| compound | space group | functional | result |
|---|---|---|---|
| ordered BaSe0.2S0.8 | C2/m | ML-r2SCAN and r2SCAN+rVV10 | electronic contribution to the dielectric constant 4.51 |
| Gd9VGa3PS15O8 | Pmm2 | ML-HSE | electronic contribution to the dielectric constant 5.42 |
| Ba22Cu14PO28 | P2_1 | ML-HSE | electronic contribution to the dielectric constant 3.98 |
| rubidium dititanate | P-43m | ML-r²SCAN | high-frequency dielectric constant ε∞ (r2SCAN) 2.81 |